# Machine-learning estimates for known or invented materials

Calculations on bismuth cadmium cobalt oxide (BiCdCoO₅) [P2₁/c] with ML-r²SCAN+U shifted to the HSE06 gap yield an α at 589 nm (direct transitions only) of 0.6 per μm.
With ML-r²SCAN shifted to the HSE06 gap, we obtain for K₂UTeO₇ [Cm] an α at 589 nm (direct transitions only) of 0.0 per μm.
Calculations on LiBa₄Ga₂B₈O₁₈Cl₃ [P4₂nm] with ML-r²SCAN shifted to the HSE06 gap yield an α at 589 nm (direct transitions only) of 0.0 per μm.
Calculations on GaPC₆Cl₁₉ [C2] with ML-r²SCAN shifted to the HSE06 gap + spin-orbit coupling yield an α at 589 nm (direct transitions only) of 0.0 per μm.
Calculations on BaRbAsSe₃ [C2/m] with ML-r²SCAN+rVV10 shifted to the HSE06 gap yield an α at 589 nm (direct transitions only) of 0.0 per μm.
Calculations on silver uranium oxide (Ag₆UO₆) [R3̄m] with ML-r²SCAN shifted to the HSE06 gap + spin-orbit coupling yield an α at 589 nm (direct transitions only) of 0.1 per μm.
Calculations on RbPdHBr₆ [P1̄] with ML-r²SCAN+rVV10 shifted to the HSE06 gap yield an α at 589 nm (direct transitions only) of 14.2 per μm.
With ML-r²SCAN shifted to the HSE06 gap, we obtain for TlMg₄Sb₃O₁₂ [R3] an α at 589 nm (direct transitions only) of 0.0 per μm.
With ML-r²SCAN+U+rVV10 shifted to the HSE06 gap, we obtain for K4Mn4TlBr13 [Imm2] an α at 589 nm (direct transitions only) of 0.0 per μm.
With ML-r²SCAN shifted to the HSE06 gap, we obtain for Sr2HBr2F [P-4m2] an α at 589 nm (direct transitions only) of 0.0 per μm.
With ML-r²SCAN+rVV10 shifted to the HSE06 gap, we obtain for Y2MnSe4 [Fd-3m] an α at 589 nm (direct transitions only) of 0.0 per μm.
With ML-r²SCAN+rVV10 shifted to the HSE06 gap, we obtain for KBiSeS [R3m] an α at 589 nm (direct transitions only) of 0.1 per μm.
With ML-r²SCAN shifted to the HSE06 gap, we obtain for Gd₃S₂F₅ [Pnma] an α at 589 nm (direct transitions only) of 0.0 per μm.
With ML-r²SCAN shifted to the HSE06 gap, we obtain for SrAgTeF [P4/nmm] an α at 589 nm (direct transitions only) of 0.2 per μm.
With ML-r²SCAN+rVV10 shifted to the HSE06 gap, we obtain for LiFeBrCl₃ [Ama2] an α at 589 nm (direct transitions only) of 0.0 per μm.
With ML-r²SCAN shifted to the HSE06 gap, we obtain for strontium telluride (SrTe₂) [Immm] an α at 589 nm (direct transitions only) of 17.2 per μm.
Calculations on AuSbCl6 [P-1] with ML-r²SCAN+rVV10 shifted to the HSE06 gap yield an α at 589 nm (direct transitions only) of 0.3 per μm.
Calculations on K₃AsO₃S [R3c] with ML-r²SCAN shifted to the HSE06 gap yield an α at 589 nm (direct transitions only) of 0.0 per μm.
With ML-r²SCAN shifted to the HSE06 gap, we obtain for silver lanthanum titanium oxide (AgLaTiO₄) [P4/nmm] an α at 589 nm (direct transitions only) of 0.0 per μm.
With ML-r²SCAN shifted to the HSE06 gap, we obtain for CaTaBO₅ [P1̄] an α at 589 nm (direct transitions only) of 0.0 per μm.
Calculations on Ge₁₇H₁₆N₄ [Pc] with ML-r²SCAN+rVV10 shifted to the HSE06 gap yield an α at 589 nm (direct transitions only) of 0.7 per μm.
With ML-r²SCAN+rVV10 shifted to the HSE06 gap, we obtain for RbFeGeOSe₂ [C2/m] an α at 589 nm (direct transitions only) of 2.0 per μm.
Calculations on Rb3Br2Cl [P-3m1] with ML-r²SCAN+rVV10 shifted to the HSE06 gap yield an α at 589 nm (direct transitions only) of 0.0 per μm.
With ML-r²SCAN shifted to the HSE06 gap + spin-orbit coupling, we obtain for NaLiCd2Br6 [R3] an α at 589 nm (direct transitions only) of 0.0 per μm.